These calculated values have been blurred a little, so none is exact

With approximate HSE06, we obtain for Y-site La with an adjacent Y vacancy [-3] in YOF (space group R-3m) (rhombohedral) a migration enthalpy (within the (0 0 1) plane) of 3.16 eV. Calculations on C on O's site next to Ca on Al's site in α-Al2O3 (space group R-3c) with approximate HSE06 (remark: C_O–Ca_Al(-3) has rearranged away from the named sites) yield a complex binding energy with E_F at the conduction band's bottom of -0.45 eV. Calculations on Al on Ga's site next to Zn on Ga's site in wurtzite GaN with approximate HSE06 yield a binding energy at E_F = the valence band's top of 0.26 eV. With approximate HSE06, we obtain for nitrogen in place of one carbon atom paired with a vacant silicon site in 3C-SiC (space group F-43m) (remark: v_Si can rearrange into a lower defect) a binding energy with the Fermi level at mid-gap of 1.63 eV. With approximate HSE06, we obtain for a complex of Sn substituting for Zn and Ga occupying one Zn site at nearest-neighbour separation in wurtzite ZnO (space group P63mc) a binding energy for Ga_Zn(+1) + Sn_Zn(+1) + e⁻ → Ga_Zn–Sn_Zn(+1) of 0.07 eV. With approximate HSE06, we obtain for the nearest-neighbour configuration of O at an interstitial site and the O interstitial in bixbyite In2O3 a transition level below conduction band (+2/+1) of 1.31 eV. With approximate r2SCAN, we obtain for Zr(i), q = 0 in MoS2 (space group P63/mmc) (bulk 2H) (remark: In r2SCAN a form with the displaced host atom further from the guest, or the host further rearranged, lies up to 0.3 eV below the lowest compact form) a diffusion barrier (within the (0 0 1) plane) of 0.93 eV. Calculations on Se_As–V_As pair [0] in BAs (space group F-43m) (zinc-blende) with approximate HSE06 (remark: In r2SCAN the search met a form with two or more host atoms on other elements' sites, 4.9 eV under the path's top; The r2SCAN search in 64 sites also met a path whose top is at only about 6.1 eV; The program warned of unstable_filling at the lowest form or on the highest hop, so an electronic state may not be the lowest; At the highest saddle the closed shell isn't the lowest electronic state) yield a migration barrier (in all three dimensions) of 6.77 eV.